{"compound": "Ca2BiO2(TaO4)", "space_group": "Cmc21", "method": "ML-HSE06, on the structure from r2SCAN", "electronic permittivity in HSE06": 3.51}
{"compound": "Th4Si3O14", "space_group": "P-1", "method": "ML-r2SCANh", "electronic permittivity": 3.65}
{"compound": "Y3LiO6", "space_group": "P-1", "method": "ML-DFT (r2SCAN)", "electronic permittivity": 3.61}
{"compound": "LiBaAs", "space_group": "Pnma", "method": "ML-DFT (r2SCAN)", "electronic permittivity by r2SCAN": 8.2}